At the ML-r²SCAN level, the (11-21) facet of Pt3Ni2Y (No. 191) shows an E_surf of 1.84 J/m^2. At the ML-r2SCAN+rVV10 with HSE06 band edges level, a substitutional strontium impurity at the yttrium site (SrY) in Y3SbS6 (No. 36) (growth conditions giving the lowest defect formation energy) (remark: further charges may be stable) shows a formation energy ΔEf with the Fermi level at the center of the bandgap of 0.25 eV. At the ML-r2SCAN+rVV10 level, Au(001) on WO2(100) (tugarinovite structure) (remark: this method failed a lab check) shows a work of separation of 1.32 J/m^2. At the ML-r2SCAN on a learned potential's paths level, germanium vacancy hopping in CoGe7 (No. 225) (path: the easiest) shows a diffusion energy barrier of 0.32 eV. At the ML-r2SCAN+rVV10 level, two-layer VIrTe3 (remark: this method failed a lab check) shows a work of separation of 0.393 J/m^2. At the ML-r2SCAN+rVV10 with HSE06 band edges level, Fm-3m SrF2(111) on P41212 TeO2(100), fit 2 shows a valence band lineup (SrF2 measured from TeO2) of -2.73 eV. According to ML-r²SCAN, CuPdAs (No. 64) has an intraband plasma frequency of 4.07 eV. At the ML-r2SCAN+rVV10 with HSE06 band edges level, a film of Co2FeAl (111) on BaI2 (001) (remark: this method failed a lab check) shows an n-type Schottky barrier of 1.05 eV. According to ML-HSE06 with spin–orbit coupling, the InxAl1−xN (x = 0.125)/AlxGa1−xN (x = 0.3125) heterojunction, strained to AlN (0001) (remark: this method failed a lab check) has a conduction band lineup (Al0.3125Ga0.6875N measured from In0.125Al0.875N) of -0.20 eV. According to ML-HSE06 on a learned potential's paths, plutonium vacancy hopping in Pu2NpLi3Se6 (No. 12) (ion charge: 3, path: the easiest) has a diffusion energy barrier of 1.63 eV. At the ML-r²SCAN level, a TiAl3/4H-SiC (000-1) Schottky junction shows an interface energy E_int of 1.61 J/m^2. At the ML-r2SCAN, quasi-harmonic to first order level, La2N2Se (No. 15) shows a r2SCAN-calculated average linear thermal expansivity at room temperature of 10.7 ppm/°C. According to ML-r2SCAN+U, ordered Sr0.5Ca0.5O2 (No. 193) has a shear modulus G of 37.3 GPa. At the ML-r²SCAN level, Ta2Mg2O5 (No. 229) shows a shear modulus G of 91 GPa. At the ML-r2SCAN+rVV10 with HSE06 band edges level, the Sr (001)–Sr-terminated SrHfO3 (101) interface shows an n-type Schottky barrier of 1.17 eV. According to ML-r2SCAN+rVV10, AgNaICl6 (No. 1) has an effective mass (holes) of 5.8 m_0.